Machine-learning estimates, not calculations

## AgMg(110)/B-terminated HfB$_{2}$(0001) (aluminium diboride structure) interface
ML-predicted r2SCAN+rVV10 results
remark: this method has passed no lab check, and failed one on pairs that react
work of separation: 3.1 J/m²

## TaB$_{2}$(10-12) (P6/mmm)/BaF$_{2}$(110) (Fm-3m) stack
ML-predicted r2SCAN+rVV10 results
remark: this method failed a lab check: work of separation
work of separation: 1.14 J/m²

## Cu(001)/Mo-terminated Mo$_{3}$Si(001) (A15 structure) interface
ML-predicted r2SCAN+rVV10 results
remark: this method has passed no lab check, and failed one on pairs that react
work of separation: 3.66 J/m²

## MgAl$_{2}$Se$_{4}$(0001) (R-3m)/Ga$_{2}$Te$_{5}$(100) (I4/m) stack
ML-predicted r2SCAN+rVV10 results
work of separation: 0.18 J/m²

## VTc(100) (Pm-3m)/SrZrO$_{3}$(100) (Pm-3m) stack
ML-predicted r2SCAN+rVV10 results
remark: this method failed a lab check: work of separation
work of separation: 3.16 J/m²

## Pd$_{3}$B(001) (Pnma)/Cu$_{3}$NbSe$_{4}$(110) (P-43m) stack
ML-predicted r2SCAN+rVV10 results
remark: this method failed a lab check: work of separation
work of separation: 1.32 J/m²

## KNbO$_{3}$(100) (Amm2)/Pb$_{2}$ZrTiO$_{6}$(110) (I4mm) [perovskite (100)] stack
ML-predicted r2SCAN+rVV10 results
work of separation: 1.22 J/m²

## Sc(0001)/Al-terminated AlB$_{2}$(0001) (aluminium diboride structure) interface
ML-predicted r2SCAN+rVV10 results
remark: this method has passed no lab check, and failed one on pairs that react
work of separation: 3.15 J/m²

## MoGe$_{2}$(001) (Pnma)/KO(110) (Cmce) stack
ML-predicted r2SCAN+rVV10 results
remark: this method failed a lab check: work of separation
work of separation: 1.94 J/m²

## ZnS(111)B (F-43m)/Cs$_{2}$TeCl$_{6}$(111) (Fm-3m) stack
ML-predicted r2SCAN+rVV10 results
work of separation: 0.47 J/m²

## Ni(111) on V2O5(001) (shcherbinaite structure)
ML-predicted r2SCAN+rVV10 results
remark: this method failed a lab check: a work of adhesion's change between two substrates
work of separation: 1.29 J/m²

## YB$_{6}$(110) (Pm-3m)/CuTe(001) (Pmmn) stack
ML-predicted r2SCAN+rVV10 results
work of separation: 0.89 J/m²

## Cu$_{2}$SnTe$_{3}$(010) (Imm2)/Cr$_{2}$O$_{3}$(0001) (R-3c) stack
ML-predicted r2SCAN+rVV10 results
remark: this method failed a lab check: work of separation
work of separation: 0.57 J/m²

## CoAl(110)/SnO$_{2}$(110) (rutile structure) interface
ML-predicted r2SCAN+rVV10 results
remark: this method failed a lab check: a work of adhesion's change between two substrates
work of separation: 2.15 J/m²

## MoSi$_{2}$(110) (I4/mmm)/Tm(0001) (P6$_{3}$/mmc) stack
ML-predicted r2SCAN+rVV10 results
work of separation: 3.66 J/m²

## HfSiS(001) (P4/nmm)/SrZrO$_{3}$(010) (Pnma) stack
ML-predicted r2SCAN+rVV10 results
remark: this method failed a lab check: work of separation
work of separation: 0.79 J/m²

## Pm-3m BaMoO3(100) on Pm-3m HfRu(100)
ML-predicted r2SCAN+rVV10 results
work of separation: 3.66 J/m²

## La(001) on Li2O(111) (antifluorite structure)
ML-predicted r2SCAN+rVV10 results
remark: this method failed a lab check: a work of adhesion's change between two substrates
work of separation: 0.45 J/m²

## Fe$_{2}$O$_{3}$(0001) (R-3c)/Ba$_{2}$TiSi$_{2}$O$_{8}$(100) (P4bm) stack
ML-predicted r2SCAN+rVV10 results
work of separation: 1.31 J/m²

## Ti$_{3}$InN(100) (Pm-3m)/InSe(0001) (R3m) stack
ML-predicted r2SCAN+rVV10 results
remark: this method failed a lab check: work of separation
work of separation: 1.8 J/m²

## PdSb$_{2}$(110) (Pa-3)/RbTbSe$_{2}$(10-14) (R-3m) stack
ML-predicted r2SCAN+rVV10 results
remark: this method failed a lab check: work of separation
work of separation: 0.62 J/m²

## C2/c Cu6Sn5(100) on Pm-3m CsCl(110)
ML-predicted r2SCAN+rVV10 results
remark: this method failed a lab check: work of separation
work of separation: 0.45 J/m²

## TaSi$_{2}$(10-10) (P6$_{4}$22)/CdGeAs$_{2}$(110) (I-42d) stack
ML-predicted r2SCAN+rVV10 results
remark: this method failed a lab check: work of separation
work of separation: 1.95 J/m²

## Y$_{2}$SiO$_{5}$(10-1) (C2/c)/AgScO$_{2}$(01-12) (R-3m) stack
ML-predicted r2SCAN+rVV10 results
work of separation: 1.14 J/m²